These calculated values have been blurred a little, so none is exact

crystal  space group  case  functional  remark  result
zircon-type HfSiO4  -  substitutional F on the O sublattice next to La replacing a Hf atom  approximate HSE06  -  depth of the +1/0 level below the CBM 6.92 eV
BN  F-43m  nearest-neighbor pair of a V_N vacancy and oxygen on the nitrogen site  approximate HSE06  O_N–v_N(-2) can rearrange into a lower defect; O_N–v_N(-2) has rearranged away from the named sites; O_N–v_N can rearrange into a lower defect; at or just beyond a band edge in HSE06  0/-2 transition level relative to the CBM (downward) -0.28 eV